ML-r²SCAN with HSE06's shift gives amorphous La$_{49}$As$_{30}$S$_{21}$ (remark: a learned potential made the glass; this method failed a lab check) a predicted optical band gap E$_{g}$ from the Tauc plot of 2.18 eV.

ML-r²SCAN with HSE06's shift gives amorphous 44.4Al$_{2}$O$_{3}$·26.5Y$_{2}$O$_{3}$·29.1HfO$_{2}$ (remark: a learned potential made the glass; this method failed a lab check) a predicted optical band gap E$_{g}$ from the Tauc plot of 5.80 eV.

ML-r²SCAN with HSE06's shift predicts that amorphous 85.3TiO$_{2}$·5.3Ta$_{2}$O$_{5}$·9.5GeO$_{2}$ (remark: a learned potential made the glass; this method failed a lab check) has a predicted optical band gap E$_{g}$ from the Tauc plot of 4.08 eV.

ML-r²SCAN with HSE06's shift predicts that amorphous 58.3Al$_{2}$O$_{3}$·20BaO·8.3Ta$_{2}$O$_{5}$·13.3ZrO$_{2}$ (remark: a learned potential made the glass; this method failed a lab check) has a predicted optical band gap E$_{g}$ from the Tauc plot of 5.38 eV.

ML-r²SCAN with HSE06's shift gives amorphous Co49P35Ba16 oxide (remark: a learned potential made the glass; this method failed a lab check) a predicted optical band gap E$_{g}$ from the Tauc plot of 4.32 eV.

ML-r²SCAN with HSE06's shift gives amorphous 60.5SnO$_{2}$·15.4In$_{2}$O$_{3}$·16GeO$_{2}$·8Al$_{2}$O$_{3}$ (remark: a learned potential made the glass; this method failed a lab check) a predicted optical band gap E$_{g}$ from the Tauc plot of 2.53 eV.

ML-r²SCAN with HSE06's shift gives amorphous Al83Zr17 oxide (remark: a learned potential made the glass; this method failed a lab check) a predicted optical band gap E$_{g}$ from the Tauc plot of 5.61 eV.

ML-r²SCAN with HSE06's shift gives amorphous 59Al$_{2}$O$_{3}$·29.1SiO$_{2}$·12Bi$_{2}$O$_{3}$ (remark: a learned potential made the glass; this method failed a lab check) a predicted optical band gap E$_{g}$ from the Tauc plot of 4.66 eV.

ML-r²SCAN with HSE06's shift predicts that amorphous 34.2In$_{2}$O$_{3}$·45.6SnO$_{2}$·20.1WO$_{3}$ (remark: a learned potential made the glass; this method failed a lab check) has a predicted optical band gap E$_{g}$ from the Tauc plot of 3.06 eV.

ML-r²SCAN with HSE06's shift predicts that amorphous Hf$_{0.72}$Bi$_{0.18}$Y$_{0.1}$O$_{1.175}$N$_{0.457}$ (remark: a learned potential made the glass; this method failed a lab check) has a predicted optical band gap E$_{g}$ from the Tauc plot of 3.24 eV.

ML-r²SCAN with HSE06's shift predicts that amorphous Nb47Ta32Si21 oxide (remark: a learned potential made the glass; this method failed a lab check) has a predicted optical band gap E$_{g}$ from the Tauc plot of 4.38 eV.

ML-r²SCAN with HSE06's shift gives amorphous Al73Ta18La9 oxide (remark: a learned potential made the glass; this method failed a lab check) a predicted optical band gap E$_{g}$ from the Tauc plot of 5.26 eV.